Machine-learning estimates, not calculations

Q: What does surrogate HSE06 give for a complex of a La atom occupying a Hf site and an O atom at an interstitial site in monoclinic HfO2 (P21/c) (remark: shallow levels aren't counted)?
A: The E_C − ε(+2/+1) is 5.24 eV.

Q: What does ML-HSE06 give for the 1NN complex of Mg substituting for Si with S on the C sublattice in 4H-SiC (P63mc) (remark: shallow levels aren't counted)?
A: The +1/0 level below the conduction band minimum is 2.8 eV.

Task: estimate the surrogate HSE06 result for the N_O-Ti_La pair in rhombohedral LaAlO3 (remark: shallow levels aren't counted).
Answer: energy of the 0/-1 transition below the conduction band bottom 1.82 eV

Task: estimate the surrogate HSE06 result for Sn on Ge's site next to Y on Ge's site in rutile GeO2 (remark: shallow levels aren't counted).
Answer: transition level below conduction band (0/-1) 3.07 eV